These calculated values have been blurred a little, so none is exact

Compound & Space group & System & Method & Remark & Result \\
\hline
polar orthorhombic HfO2 & - & lanthanum at a hafnium site next to a Ta_Hf substitution & approximate HSE06 & - & binding energy of the -1 complex -0.18 eV \\
InGaZnO4 & P2/m & vacant Zn site next to a vacancy on the Zn site, an ordered alloy & approximate HSE06 & v_Zn–v_Zn can rearrange into a lower defect & energy of the -1/-3 transition above the valence band top 2.3 eV \\
β-Si3N4 & - & single O interstitial next to the O interstitial & approximate HSE06 & O_i–O_i can rearrange into a lower defect; the host may rearrange around O_i(-2) & energy lowering upon pairing, O_i(-2) + O_i(0) → O_i–O_i(-2) 2.14 eV \\
rock-salt MgO & - & B_Mg substitution & approximate HSE06 & - & depth of the +1/0 level below the CBM 1.19 eV \\
4H-SiC & - & Ge_Si-V_C pair & approximate HSE06 & - & binding energy associated with Ge_Si(0) + v_C(-1) → Ge_Si–v_C(-1) 1.24 eV \\
BAs & F-43m & Zr migration by the vacancy mechanism, zinc-blende, on B's site, paired with a vacancy of B, charge -2 & approximate HSE06 & - & energy barrier for diffusion (excluding formation) (in all three dimensions) 3.44 eV \\
monoclinic ZrO2 & - & C on the O sublattice with F at a site normally held by O as its nearest neighbour & approximate HSE06 & - & stabilization energy of the pair in C_O(-2) + F_O(+1) → C_O–F_O(-1) 0.26 eV \\
monoclinic Ga2O3 & - & Be on Ga's site next to Mg on Ga's site & approximate HSE06 & - & binding energy associated with Be_Ga(0) + Mg_Ga(0) → Be_Ga–Mg_Ga(0) 0.54 eV \\